{"formula": "Ga0.6875In0.3125Sb/In0.25Al0.375Ga0.375Sb on GaSb(001)", "xc": "ML-HSE06+SOC", "remark": "this method failed a lab check", "valence band offset E_v(In0.3125Ga0.6875Sb) − E_v(In0.25Al0.375Ga0.375Sb) [eV]": 0.18}
{"formula": "Cu1 O8 S2 V1", "sg": "C2/m, monoclinic", "xc": "ML-hybrid DFT (HSE06)", "predicted bandgap [eV]": 2.08}
{"formula": "Ta2SiC", "sg": "P63/mmc", "xc": "ML-DFT (r2SCAN)", "shear modulus of elasticity [GPa]": 123}
{"formula": "Cl2 Ge1 I1 Ni2 Te5", "sg": "R-3m, rhombohedral", "xc": "ML-r²SCAN+rVV10", "E_form [eV/atom]": -0.36}
{"formula": "Gd", "sg": "P63/mmc, hexagonal", "case": "K as a dilute alloying solute", "xc": "ML-DFT (r2SCAN)", "enthalpy of dissolution of the solute from its elemental form [eV]": 1.06}
{"formula": "PdBi2 on diamond(111)", "xc": "ML-DFT (r2SCAN)", "interfacial energy γ [J m-2]": 3.99}
{"formula": "P2H18C6N4O3", "sg": "R-3m, rhombohedral", "xc": "ML-DFT (r2SCAN)", "hole mass [m₀]": 6.3}
{"formula": "amorphous Mg16N22Ti9Zr53", "xc": "ML-DFT (r2SCAN)", "remark": "a learned potential made the glass", "density ρ [g/cm³]": 5.41}